# Learned estimates of DFT results for possibly hypothetical materials (not first-principles results)

When the (10-11) LaCdPSe surface (space group P3m1) is calculated with ML-r²SCAN+rVV10, the surface energy is 0.71 J/m².
When a film of antifluorite Ir2P(100) on orthorhombic As2O5(100) is calculated with ML-r²SCAN+rVV10 (remark: this method failed a lab check), the work of separation is 2.36 J/m².
We ran ML-r²SCAN+rVV10 on a film of cubic BaZrO3(110) on orthorhombic BaBr2(100) (remark: this method failed a lab check) and found that its work of separation is 1.00 J/m².
When Lu on amorphous HfO2, with 7 interfacial O atoms per nm² is calculated with ML-DFT (r2SCAN) (remark: a learned potential made the glass; this method failed a lab check), the effective work function is 3.34 eV.
We ran ML-DFT (r2SCAN) on LiBaP3O9 (space group P-1) and found that its bulk modulus is 46.2 GPa.
When BaMnB2O5 (space group P21/c) is calculated with ML-hybrid DFT (HSE06), the electronic permittivity is 2.95.
When Os3Mo on amorphous HfO2 with 7 O/nm² between them is calculated with ML-DFT (r2SCAN) (remark: a learned potential made the glass; this method failed a lab check), the effective work function is 5.09 eV.
We ran ML-r²SCAN+rVV10 on a film of cubic BaNbO3(100) on pyrochlore La2Zr2O7(110) (remark: this method failed a lab check) and found that its work of separation is 1.29 J/m².
We ran ML-DFT (r2SCAN) on the (112) Ni9Y2O12 surface (space group C2/m) and found that its ionization energy is 4.41 eV.
We ran ML-r²SCAN+rVV10 with HSE06 band edges on cubic SrO(100) contacted by rhombohedral Ni3Se2(10-11) (remark: this method failed a lab check) and found that its electron barrier is 2.92 eV.
We ran ML-r²SCAN+rVV10 on a film of rock-salt MgO(100) on tetragonal CuAlSe2(110) (remark: this method failed a lab check) and found that its work of separation is 0.45 J/m².
When amorphous SiO2/HfO2 with an oxide layer of 50% Pa and 50% Mg is calculated with ML-DFT (r2SCAN) (remark: a learned potential made the glass; this method failed a lab check; the HfO2 is largely crystalline), the threshold shift is -0.199 V.
We ran ML-r²SCAN+rVV10 on the (110) Cu4HfSe4 surface (space group I-42m) (from the bulk band edges) and found that its ionization energy is 5.11 eV.
When amorphous Ge0.14Sb0.24S0.62 is calculated with ML-hybrid DFT (HSE06) (remark: a learned potential made the glass), the predicted gap without tail states is 2.71 eV.
We ran ML-DFT (r2SCAN) on Ga in the Cu matrix (T = 450 K) and found that its free energy of segregation to grain boundaries is -0.23 eV.
When C20H28MgRb2O26 (space group C2/m) is calculated with ML-hybrid DFT (HSE06), the predicted band gap is 4.13 eV.
We ran ML-RPBE on the (001) B2PS surface (space group P21) and found that its adsorption energy of N by RPBE is 0.68 eV.
When Ba3YAlAg2O8 (space group Pcca) is calculated with ML-DFT (r2SCAN), the hole mass is 1.29 m_e.
When a potassium interstitial defect in defect-spinel Al2S3 (in the growth that favours it most) is calculated with ML-r²SCAN with HSE06 band edges (remark: further charges may be stable), the formation energy with Fermi level in mid gap is 2.45 eV.
When Imm2 Cu2SnTe3(121) on I-42d CuInSe2(110) is calculated with ML-r²SCAN+rVV10 (remark: this method failed a lab check), the work of separation is 0.76 J/m².
We ran ML-DFT (r2SCAN) on amorphous Ge41Ca6Ta43Se10 (remark: a learned potential made the glass) and found that its static dielectric constant is 18.2.
We ran ML-r²SCAN with HSE06 band edges on a hydrogen interstitial defect in SrGe2O5 (space group Cmce) (in the growth that favours it most) (remark: further charges may be stable) and found that its formation energy with Fermi level in mid gap is 0.02 eV.
When Ra2ScSbO6 (space group P213) (temperature: 300) is calculated with ML-DFT (r2SCAN), the mean lattice thermal conductivity with one isotope of each element at 300 K by the Boltzmann equation in r2SCAN is 4.6 W/(m K).
We ran ML-r²SCAN+U on K4SrNp3O12 (space group R-3) and found that its predicted band gap is 2.34 eV.